Within ML-r2SCAN+U+rVV10, barium manganese chloride (Ba3MnCl8) [C222] is found to have an electron band mass of 2.61 m_0.

Within an ML model of a dielectric-dependent hybrid + spin-orbit coupling, SrZr0.5Hf0.5O3/CaSnO3 on a (001) KTaO3 substrate (remark: this method failed a lab check) is found to have a conduction band lineup (second layer measured from the first layer) of -1.60 eV.

The (110) surface of Ta3Al4Fe3Sn [P1] was studied in ML-RPBE, where its ΔE_COOH* (RPBE) equals -1.48 eV.

amorphous Mg38Cu38Zr13Al11 was studied in ML-r2SCAN (remark: a learned potential made the glass; the modulus is about 15% above a fully relaxed glass's), where its Young modulus equals 70 GPa.